CuIr₂O₅ in P2₁ was studied in ML-HSE, where its estimated band gap equals 0.16 eV.
La₃SbO₆ in Ibca was studied in ML-HSE, where its estimated band gap equals 3.30 eV.
Within ML-HSE, Sr₆CaIn₆CO₁₈ in Pc is found to have an estimated band gap of 3.32 eV.
Cs₄Pb₈Br₅Cl₁₅ in P1̄ was studied in ML-HSE, where its estimated band gap equals 3.87 eV.
Gd₂VO₂ in P1̄ was studied in ML-HSE, where its estimated band gap equals 0.04 eV.
Pb₃Pd₂O₈ in I4/mmm was studied in ML-HSE, where its estimated band gap equals 0.05 eV.
TbGeSe₃ in R3̄ was studied in ML-HSE (remark: 4f levels left out), where its estimated band gap equals 1.97 eV.
Within ML-HSE, MoS₂Cl₂ in P1̄ is found to have an estimated band gap of 2.57 eV.
Within ML-HSE, BiScFe₂O₆ in R3 is found to have an estimated band gap of 3.09 eV.
Sm2ScAu3Sb4 in I-42d was studied in ML-HSE (remark: 4f levels left out), where its estimated band gap equals 0.81 eV.
Within ML-HSE, SrPd4P6 in C2/m is found to have an estimated band gap of 0.13 eV.
Na₇Y₆CdRu₄Rh₂ in Fm3̄ was studied in ML-HSE, where its estimated band gap equals 0.00 eV.
Na₃Ca₂PaSe₆ in R3̄m was studied in ML-HSE06+D3, where its estimated band gap equals 2.71 eV.
Within ML-HSE, Au₅BO₄ in P4̄2m is found to have an estimated band gap of 0.11 eV.
Li₂HgSiSe₄ in I4̄ was studied in ML-GW (G₀W₀@r2SCAN), where its estimated band gap equals 3.23 eV.
KNaLi₂CeO₄ in P4/mmm was studied in ML-HSE, where its estimated band gap equals 3.94 eV.
Within ML-HSE, NbMo₃Cl₁₂ in Cm is found to have an estimated band gap of 1.30 eV.
Within ML-HSE, NaCaCuCl₄ in Pnma is found to have an estimated band gap of 4.52 eV.
MgCs₂I₄ in P4₂/mbc was studied in ML-HSE, where its estimated band gap equals 4.37 eV.
Within ML-HSE, ErRuGa3 in Pm-3m (remark: 4f levels left out) is found to have an estimated band gap of 0.00 eV.
Ag2TcCl6 in R-3 was studied in ML-HSE, where its estimated band gap equals 2.54 eV.
Li₃CuGa₄S₈ in P4̄ was studied in ML-DD-r2SCANH with spin-orbit coupling, where its estimated band gap equals 3.79 eV.
YCrOS₂ in C2/m was studied in ML-HSE, where its estimated band gap equals 1.30 eV.
Within ML-HSE, CaPF₅ in C2/c is found to have an estimated band gap of 6.58 eV.